Rh2TaSi (Cmcm) / ML-r2SCAN / minimum plasma frequency: 2.74 eV
Fe5GeP (P4/mmm) / ML-r2SCAN / absorptive part ε2 of the complex permittivity for 633 nm light: 23.2
CoK3F6 (C2/m) / ML-r²SCAN+U / estimated band gap volume deformation potential: 0.00 eV
Pd9ScY2 (Pmn21) / ML-r2SCAN / interband imaginary permittivity ε″ at 1.25 eV: 12.7
Rb2Ag2USe4 (C2/m) / ML-r²SCAN+rVV10 / energy distance to the next-lowest conduction band with the same spin orientation: 0.14 eV
Ti15RuS32 (Cm) / ML-r2SCAN / atomic volume: 19.3 Å3/atom
NpSb (Pbam) / ML-r2SCAN / dip reflectance: 38.9 %
Sc3Ag2La (P6/mmm) / ML-r2SCAN / solar energy absorption of an opaque layer: 40.0 %
NiMnAg2Te4 (I-42m) / ML-r²SCAN+rVV10 / ρλ: 26.8 ×10⁻¹⁶ Ω m²
Ba3Sr2GeTe6 (C2/m), at 300 K / ML-r²SCAN+rVV10 / median lifetime of heat-carrying phonons: 7.7 ps
SiSn2As (R3m) / ML-r²SCAN+rVV10 / bulk modulus: 47 GPa
TlLi2AsS4 (I-42m) / ML-HSE06 / estimated smallest direct gap including spin–orbit coupling (SOC): 2.39 eV
Au8Ru3Ir6Ca15 (Pm) / ML-r2SCAN / interband imaginary permittivity ε″ at 2 eV: 17.2
Ga5La (I4/mmm) / ML-r2SCAN / plasma frequency along the direction where it is highest: 4.88 eV
LiSbS2(101) surface (C2/c), from the bulk band edges / ML-HSE06 / electron affinity: 3.74 eV
ZnN2H4Te (P21) / ML-r²SCAN and r²SCAN+rVV10 / sub-bandgap reflectance: 0.130